Estimates, from a fitted model

For each compound: ML-estimated thermal conductivity [W/(m K)]; ML-estimated compression modulus [GPa]
Hf6Co2.73Ge4.27: 8 155
Ba$_3$Sb$_3$Ga (P2$_1$/c, #14): 0.9 30.7
FeAl$_2$Se$_4$: 2.9 40.6
EuAu$_{2.82}$Co$_{0.18}$: 20 88
Mn$_2$Pr$_4$P$_5$: 2.4 82
ScCu2O3F: 3.5 124
HoAgSe$_2$: 0.9 56
Rb$_3$Zn$_2$SbSe$_6$: 0.56 20.5
Zr$_5$MnSb$_2$: 5.6 112
In$_2$Dy$_2$Lu$_2$Ge$_6$O$_{21}$: 3.4 146
K$_2$Yb$_2$Mg$_2$GeS$_8$: 1.5 38.7
Li0.64Ag0.36YSe2: 1.1 52
Ca$_{0.7}$Ba$_{0.3}$NiGe: 10 58
TlCr$_{0.2}$Fe$_{0.8}$S$_2$: 1.1 34.4
MnPSe$_{0.27}$S$_{2.73}$: 4.4 34.5
AgSb3I9Br: 0.31 14.7
MnNd$_2$S$_4$: 1.6 71
EuFPbBiS3: 0.73 48.1
Cd$_{0.2}$Cu$_{0.8}$BiSeCl$_2$: 0.52 40.2
YCuSb (F-43m, #216): 4.4 74
Sc$_{0.3}$Yb$_{1.7}$Si$_2$S$_7$: 1.7 51
Tb$_5$In$_2$Sb$_6$: 8.0 58
BaSrBeSb$_2$: 1.2 38.5
CuCo0.97Sn1.03S4: 2.0 82
ZrSe5: 2.1 26.0
Cu$_3$VO$_{1.7}$Se$_{2.3}$: 1.9 43.5
Ca$_4$Ta$_2$O$_9$: 3.7 127
RbAg$_2$Cl$_3$ (Pnma, #62): 0.24 18.9
Br3ErH4O11: 1.2 28.4
SnBiSbSe4 (R-3m): 0.67 42.3
NaGaSe2: 1.6 30.9
K$_4$Cd$_{0.3}$Hg$_{0.7}$As$_2$: 1.0 17.4